These calculated values have been blurred a little, so none is exact

approximate HSE06 predicts that Sn on Hf's site next to Y on Hf's site in m-HfO2 has a stabilization energy of the pair in Sn_Hf(0) + Y_Hf(-1) → Sn_Hf–Y_Hf(-1) of -0.12 eV.
approximate HSE06 predicts that a C_Al substitution next to calcium on the aluminum site in alpha-Al2O3 (space group R-3c) has an energy gain upon C_Al(+2) + Ca_Al(+1) → C_Al–Ca_Al(+3) of 0.56 eV.
approximate HSE06 predicts that Ta replacing a Hf atom paired with a vacancy on the Hf site in HfZrO4 (space group Pc) (an ordered alloy) (remark: the host may rearrange around Ta_Hf–v_Hf(0)) has a transition level above valence band (0/-1) of 1.25 eV.